Ba4InReO8 [#65] | ML-r2SCAN+D4 | formation energy -2.58 eV/atom
Ba7Al2Se9 [#149], neutral vacant selenium site (VSe), under selenium-rich conditions | ML-r2SCAN+rVV10 | formation energy 4.20 eV